Estimates for ideal, clean interfaces

| compound | functional | remark | result |
|---|---|---|---|
| cubic TaC(100)/B3 AlSb(100) stack | ML-r2SCAN+rVV10 | this method failed a lab check: work of separation | work of separation per unit area 1.41 J m⁻² |
| cubic SrPd₂(100)/tetragonal Cr₅B₃(101) stack | ML-r2SCAN+rVV10 | - | work of separation per unit area 3.2 J m⁻² |
| hexagonal Co(0001)/rhombohedral KHoS₂(10-14) stack | ML-r2SCAN+rVV10 | this method failed a lab check: work of separation | work of separation per unit area 1.45 J m⁻² |
| cubic Ca(110)/hexagonal ScB₂(11-20) stack | ML-r2SCAN+rVV10 | - | work of separation per unit area 2.19 J m⁻² |
| CdI2-type PdTe₂(0001)/orthorhombic PdSi(011) stack | ML-r2SCAN+rVV10 | - | work of separation per unit area 1.26 J m⁻² |
| tetragonal HfH₂(101)/hexagonal YCu₅(10-10) stack | ML-r2SCAN+rVV10 | - | work of separation per unit area 2.03 J m⁻² |
| hexagonal Ru(0001)/tetragonal CaO₂(001) stack | ML-r2SCAN+rVV10 | this method failed a lab check: work of separation | work of separation per unit area 4.93 J m⁻² |
| monoclinic Ta₆S(001)/tetragonal Nb₅Si₃(101) stack | ML-r2SCAN+rVV10 | - | work of separation per unit area 4.76 J m⁻² |
| orthorhombic ZrGe₂(021)/orthorhombic NiGe(101) stack | ML-r2SCAN+rVV10 | - | work of separation per unit area 2.33 J m⁻² |
| K(110) on MoO2(010) (tugarinovite structure) | ML-r2SCAN+rVV10 | this method has passed no lab check, and failed one on pairs that react | interface separation energy 1.4 J m⁻² |
| Pm-3m YAg(111) on R-3m Ti5Al2C3(0001) | ML-r2SCAN+rVV10 | - | work of separation per unit area 2.96 J m⁻² |
| hexagonal LaGa₂(0001)/body-centered cubic Ta(110) stack | ML-r2SCAN+rVV10 | - | work of separation per unit area 3.69 J m⁻² |
| cubic Ca(111)/tetragonal Nb₄N₅(001) stack | ML-r2SCAN+rVV10 | - | work of separation per unit area 1.89 J m⁻² |
| P6/mmm TaB2(0001) on C2/m Pt3Si(11-1) | ML-r2SCAN+rVV10 | - | work of separation per unit area 5.08 J m⁻² |
| orthorhombic YGe(111)/full-Heusler Co₂MnSn(100) stack | ML-r2SCAN+rVV10 | - | work of separation per unit area 3.16 J m⁻² |
| Fm-3m Al(111) on Pca21 ZrO2(210) | ML-r2SCAN+rVV10 | this method failed a lab check: work of separation | work of separation per unit area 1.29 J m⁻² |